{"compound": "Pt3Mg on amorphous ZrO2", "method": "ML-r²SCAN", "remark": "a learned potential made the glass", "unrelaxed interfacial separation energy per unit area [J m-2]": 2.23}
{"compound": "Rb₃NaU₃S₈", "space_group": "R-3m", "method": "ML-r2SCAN+rVV10", "predicted band gap E_g [eV]": 0.40}
{"compound": "Ba₅Ga₆Ge₂O₁₈", "space_group": "Cc", "system": "temperature: 300", "method": "ML-r²SCAN", "κ_L (avg., isotopically pure, 300 K, r2SCAN-BTE) [W m-1 K-1]": 1.27}
{"compound": "SmNiTe₂ (100)", "space_group": "P4/nmm", "method": "ML-r²SCAN", "E_vac − E_F [eV]": 4.19}
{"compound": "YAgBr₄", "space_group": "C2/m", "method": "ML-HSE06, on the structure from r2SCAN+rVV10", "high-frequency dielectric constant (HSE06)": 3.63}
{"compound": "VN(100) (Fm-3m)/MnAl(001) (P4/mmm)", "method": "ML-r2SCAN+rVV10", "remark": "this method failed a lab check", "ideal work of separation (W_sep) [J m-2]": 2.77}
{"compound": "Ni₂B/6H-SiC(0001) Schottky contact", "method": "ML-r2SCAN with HSE06 band edges", "remark": "this method failed a lab check", "E_c − E_F at the interface [eV]": 1.26}
{"compound": "CdBe₂S₃", "space_group": "Fdd2", "method": "ML-r²SCAN", "electron effective mass [m_0]": 0.43}